Learned estimates of DFT results for possibly hypothetical materials (not first-principles results)

When orthorhombic SEu2O6 [Pbcn, orthorhombic] is calculated with ML-r2SCANh (remark: without LO-TO splitting), the highest phonon wavenumber at q = 0 (without LO–TO splitting) is 1006 cm⁻¹.

We ran ML-HSE06 + SOC on the Al0.1875In0.8125As/InSb interface on a (001) InP substrate (remark: this method failed a lab check) and found that its valence band offset Ev(first layer) − Ev(second layer) is -1.17 eV.

When cubic ZnAgSn [F-43m, cubic] is calculated with ML-GGA-PBEsol, the shear modulus μ is 15.7 GPa.

We ran ML-r2SCAN meta-GGA on amorphous La37Si32Bi16Nb15 oxide (remark: a learned potential made the glass) and found that its zero-frequency dielectric constant is 17.2.

When Ga11Si11Te28Se50 glass (at.%) is calculated with ML-r2SCAN+D3 (remark: a learned potential made the glass), the ΔE_form is -0.23 eV per atom.

When the rhombohedral ZrNb3C4(01-18) surface [R-3m, rhombohedral] is calculated with ML-RPBE, the E_ads(H) from RPBE is 0.02 eV.

When the In0.3125Al0.625Ga0.0625P/Al0.25Ga0.75P0.6875Sb0.3125 interface on a (001) In0.75Ga0.25P substrate is calculated with ML-HSE06 + SOC (remark: this method failed a lab check), the conduction band offset Ec(second layer) − Ec(first layer) is 0.20 eV.

We ran ML-r2SCAN meta-GGA on amorphous Si52Fe26P22 oxynitride with 64% N (remark: a learned potential made the glass) and found that its zero-frequency dielectric constant is 8.9.

We ran ML-HSE06 + SOC on In0.125Al0.875As/Al0.75Ga0.25As0.75P0.25 on GaAs(001) (remark: this method failed a lab check) and found that its valence band offset Ev(first layer) − Ev(second layer) is 0.08 eV.

When a native S interstitial in orthorhombic Cu3TaS4 [Pmn21, orthorhombic] (in the growth limit that most favours this defect) is calculated with ML-r2SCAN with HSE06 band edges (remark: further charges may be stable), the defect formation energy E^f for a mid-gap Fermi level is 1.59 eV.

We ran ML-HSE06 hybrid DFT on amorphous Si48Y36Ta16 oxynitride with 17% N (remark: a learned potential made the glass) and found that its estimated Eg including tail states is 4.28 eV.

We ran ML-r2SCAN+rVV10 on a film of tetragonal TiSb2(101) on cubic PtAl(110) (remark: this method failed a lab check) and found that its interface separation energy is 2.25 J/m2.

When antisite Ba on the Na sublattice in orthorhombic NaBaNdSi3O9 [P212121, orthorhombic] is calculated with ML-DD-RSH-CAM (remark: further charges may be stable; 4f levels left out), the (+1/0) level relative to the valence band maximum is 7.81 eV.

We ran ML-r2SCAN meta-GGA on the (101) surface of Na2Hf3O6(O2) [C2] and found that its γ_surf is 0.85 J/m2.

When Ru2Al2Si [I4mm] is calculated with ML-r2SCAN meta-GGA, the plasma frequency ωp is 2.73 eV.

We ran ML-r2SCAN with HSE06 band edges on CaSn3 on SiGe(001) (remark: this method failed a lab check) and found that its ΦBn is 0.46 eV.